Machine-learning estimates, not calculations

According to surrogate r2SCAN+rVV10, Au(110) [Fm-3m] grown on LaCu2(10-11) [P6/mmm] has a work of separation of 2.94 J/m2.

At the surrogate r2SCAN+rVV10 level, PbTe(100) [Fm-3m] grown on Ca4Sb2O(001) [I4/mmm] shows a work of separation of 0.92 J/m2.

At the surrogate r2SCAN+rVV10 level, Pm-3m RuAl(100) on I4/mcm Ta2B(001) shows a work of separation of 6.97 J/m2.

At the surrogate r2SCAN+rVV10 level, TiAlN2(001) [P4/mmm] [rock salt (100)] grown on Ti2InN(10-10) [P63/mmc] shows a work of separation of 2.02 J/m2.

At the surrogate r2SCAN+rVV10 level, Cr5B3(001) [I4/mcm] grown on Ru5Si3(010) [Pbam] shows a work of separation of 5.61 J/m2.

According to surrogate r2SCAN+rVV10, In(001) [I4/mmm] grown on HoTe(100) [Fm-3m] has a work of separation of 1 J/m2.

At the surrogate r2SCAN+rVV10 level, Fe(100) [Im-3m] grown on V3Si(100) [Pm-3n] shows a work of separation of 4.46 J/m2.

At the surrogate r2SCAN+rVV10 level, KCuO2(110) [Cmcm] grown on MgPSe3(0001) [R-3] shows a work of separation of 0.22 J/m2.

At the surrogate r2SCAN+rVV10 level, YCu5(10-10) [P6/mmm] grown on Zr2Si(101) [I4/mcm] shows a work of separation of 3.1 J/m2.

According to surrogate r2SCAN+rVV10, Fm-3m NbC(100) on I4/mcm Zr2Si(001) has a work of separation of 3.16 J/m2.

At the surrogate r2SCAN+rVV10 level, Cmcm ZrSi(010) on P4/mmm PdHg(110) shows a work of separation of 2.2 J/m2.

According to surrogate r2SCAN+rVV10, Ta2C(0001) [P-3m1] grown on TaB2(10-11) [P6/mmm] has a work of separation of 4.89 J/m2.